Rough figures, taken from calculations and perturbed at random

wurtzite GaN, Li_Ga-F_i pair | approximate HSE06 (remark: Li_Ga–F_i(0) can rearrange into a lower defect; Li_Ga–F_i can rearrange into a lower defect; F_i can rearrange into a lower defect) | binding energy in the neutral charge state 2.3 eV